Surrogate-model predictions

Calculations on cubic sodium bromide (110)/tetragonal lead tetrafluoride (001) with ML-r2SCAN+rVV10 yield an ideal work of separation (W_sep) of 0.47 J/m2.
Calculations on hexagonal potassium phosphide (10-10)/tetragonal manganese(II) fluoride (100) with ML-r2SCAN+rVV10 yield an ideal work of separation (W_sep) of 0.85 J/m2.
With ML-r2SCAN+rVV10, we obtain for P6/mmm YbSi2(10-11) on F-43m TmNiSb(110) (remark: this method failed a lab check: work of separation) an ideal work of separation (W_sep) of 1.93 J/m2.
With ML-r2SCAN+rVV10, we obtain for fcc copper(100)/β-BaCu₄S₃(010) (remark: this method failed a lab check: work of separation) an ideal work of separation (W_sep) of 1.32 J/m2.
With ML-r2SCAN+rVV10, we obtain for Pm-3m NdCd(110) on I4/mmm In(110) an ideal work of separation (W_sep) of 1.55 J/m2.
Calculations on P3121 BaZnO2(01-12) on F-43m TiPtGe(100) with ML-r2SCAN+rVV10 yield an ideal work of separation (W_sep) of 1.98 J/m2.
Calculations on orthorhombic Ta₅B₆(010)/cubic ZrRu(110) with ML-r2SCAN+rVV10 yield an ideal work of separation (W_sep) of 5.37 J/m2.
Calculations on Pm-3m TmIn3(100) on C2/m Nb2Se(100) with ML-r2SCAN+rVV10 yield an ideal work of separation (W_sep) of 1.69 J/m2.